Cd₀.₃₁₂₅Mg₀.₆₈₇₅Se–InP heterointerface, (001) orientation, at the in-plane lattice constant of In₀.₆₂₅Al₀.₃₇₅As by ML-HSE06+SOC (remark: this method failed a lab check) => band offset VBM(Cd₀.₃₁₂₅Mg₀.₆₈₇₅Se) − VBM(InP) -0.98 eV
AlAs₀.₉₃₇₅Sb₀.₀₆₂₅–In₀.₆₂₅Al₀.₃₇₅As₀.₃₇₅P₀.₆₂₅ heterointerface, (001) orientation, at the in-plane lattice constant of InP by ML-HSE06+SOC (remark: this method failed a lab check) => band offset VBM(AlAs₀.₉₃₇₅Sb₀.₀₆₂₅) − VBM(In₀.₆₂₅Al₀.₃₇₅As₀.₃₇₅P₀.₆₂₅) 0.11 eV
Mg0.1875Zn0.8125O/Mg0.125Cd0.25Zn0.625O on Mg0.3125Zn0.6875O(0001) by ML-HSE06+SOC (remark: this method failed a lab check) => band offset VBM(Mg₀.₁₈₇₅Zn₀.₈₁₂₅O) − VBM(Mg₀.₁₂₅Cd₀.₂₅Zn₀.₆₂₅O) -0.12 eV
GaAs/Al0.6875Ga0.3125As on In0.5Ga0.5P(001) by ML-HSE06+SOC (remark: this method failed a lab check) => band offset VBM(GaAs) − VBM(Al₀.₆₈₇₅Ga₀.₃₁₂₅As) 0.40 eV
Al₀.₆₈₇₅Ga₀.₃₁₂₅N–InN heterointerface, (0001) orientation, at the in-plane lattice constant of Al₀.₃₇₅Ga₀.₆₂₅N by ML-HSE06+SOC (remark: this method failed a lab check) => band offset VBM(Al₀.₆₈₇₅Ga₀.₃₁₂₅N) − VBM(InN) -1.28 eV
Al₀.₁₈₇₅Ga₀.₈₁₂₅N–ZnO heterointerface, (0001) orientation, at the in-plane lattice constant of ZnO by ML-HSE06+SOC (remark: this method failed a lab check) => band offset VBM(Al₀.₁₈₇₅Ga₀.₈₁₂₅N) − VBM(ZnO) -0.12 eV
CdSe–Cd₀.₀₆₂₅Mg₀.₉₃₇₅S₀.₈₁₂₅Se₀.₁₈₇₅ heterointerface, (001) orientation, at the in-plane lattice constant of ZnSe by ML-HSE06+SOC (remark: this method failed a lab check) => band offset VBM(CdSe) − VBM(Cd₀.₀₆₂₅Mg₀.₉₃₇₅S₀.₈₁₂₅Se₀.₁₈₇₅) 1.36 eV
Si₀.₉₃₇₅Sn₀.₀₆₂₅–Cd₀.₃₁₂₅Mg₀.₆₈₇₅S heterointerface, (110) orientation, at the in-plane lattice constant of Ge by ML-HSE06+SOC (remark: this method failed a lab check) => band offset VBM(Si₀.₉₃₇₅Sn₀.₀₆₂₅) − VBM(Cd₀.₃₁₂₅Mg₀.₆₈₇₅S) 2.17 eV